compound, space group, theory, compression modulus [GPa]
Ba₇Pd₅, C2/m, ML-r²SCAN, 23.4
Ga₁₁SiO₁₈, Cm, ML-r²SCAN, 164